These calculated values have been blurred a little, so none is exact.

Next is ZrGa on ZnO(000-1) (remark: this method failed its lab check), where approximate r2SCAN with HSE06 band edges puts the hole Schottky barrier at 2.57 eV.
If approximate r2SCAN+rVV10 with HSE06 band edges is used for PtTe2 on GaS, the resulting conduction band offset of the top layer with respect to the bottom layer is -0.3 eV.
The predicted highest TS energy among impurity hops for oxygen-vacancy-assisted migration of oxygen-site nitrogen in hafnia (HfO2) (P21/c, monoclinic, q = -1), using approximate r²SCAN, is 3.46 eV.
At the approximate r2SCAN+rVV10 with HSE06 band edges level, the conduction band offset of the film with respect to the substrate for trigonal La2O3(0001) grown on rhombohedral InSe(0001) is 3.81 eV.
For a system consisting of a Σ = 11 (113) CSL boundary in iridium (2-fold simulation cell) with one H atom in each of voids 1 and 2, O in place of the loosely packed Ir atom and Si in place of the tightly packed one, the approximate r²SCAN ΔE_seg per defect is -1.10 eV.
Within the approximate HSE approximation, the pair binding energy (energy released on pairing) for Y_Zr (q = +1) + Y_Zr (q = +1) → (Y_Zr-Y_Zr) (q = +2) for the Y_Zr-Y_Zr associate in monoclinic zirconium dioxide (remark: the host may rearrange around Y_Zr–Y_Zr(+2); the host may rearrange around Y_Zr(+1)) takes the value 0.9 eV.
For F_i migration in aluminum oxide (Al2O3) (R-3c, corundum, q = +1) (remark: At the highest saddle the closed shell isn't the lowest electronic state), the upper limit on E_mig for 3D diffusion expected from approximate r²SCAN is about 2.0 eV.
Q: What is the approximate r²SCAN E(d = 3.56 Å) − E(nearest pair) for q = -3 (lowest found) for the F_O-V_Si associate in zirconium orthosilicate (ZrSiO4) (I41/amd) (remark: F_O–v_Si can rearrange into a lower defect)? A: about 2.0 eV.
System: a Σ27(115) grain boundary in Ir (structure 2) with H substituted at the tight site; functional: approximate r2SCAN (Ansatz, on a learned potential's structure, mesh ang: 45); ΔE_seg per defect: about -0.92 eV.
The entry for sample 1 of the a-Ti0.62(Si,Ge)0.38/Si0.5Ge0.5 contact stack with As in place of Ge in the film (site 4, coordination shell of 4 Ti, 1 Ge and 2 Si) records the approximate HSE06 + spin-orbit coupling segregation energy relative to the bulk as -1.19 eV.
In the case of a bilayer with MoSeTe on top of BiI3, the conduction band offset of the top layer with respect to the bottom layer from approximate r2SCAN+rVV10 with HSE06 band edges is about 1.2 eV.
Modelling S substituting for Ge or Si at the Si0.5Ge0.5/Si(111) heterointerface (areal density 0.65 × 10¹⁴ cm⁻²) (remark: the alloy is an ordered stand-in) with approximate r²SCAN, one finds that the interface segregation energy E_seg with respect to bulk Si is 0.06 eV.
